| Formula | Symmetry | Theory | Remark | Predicted bandgap energy [eV] |
|---|---|---|---|---|
| Ge3 Ni4 O12 Ru1 | R-3 | ML-HSE06 | - | 2.16 |
| C6H6N2O8U | Pc | ML-HSE06 | - | 4.18 |
| Cd3 Hg1 Se4 | P-43m | ML-HSE06 | - | 1.06 |
| Ca2 O6 Sb1 Y1 | R3 | ML-HSE06 | - | 5.59 |
| Cl4 F2 Rb2 U1 | C2/m | ML-HSE06 | - | 3.57 |
| Ba1 Cu1 O6 Se2 | C2/c | ML-HSE06 | - | 3.87 |
| AgMnSnS4 | Imma | ML-GW (G0W0@r2SCAN) | - | 0.43 |
| Cs1 Na1 S1 | P63/mmc | ML-HSE06 | - | 3.30 |
| Ba1 In2 O6 Ti1 | R-3 | ML-GW (G0W0@r2SCAN) | - | 4.92 |
| Sr3AlP3 | Cmce | an ML model of an optimally tuned hybrid with spin-orbit coupling | - | 2.04 |
| ErMoO4Cl | C2/m | ML-HSE06 | 4f levels left out | 3.76 |
| At1 Cu1 O6 Sr1 | P63mc | ML-HSE06 | - | 2.35 |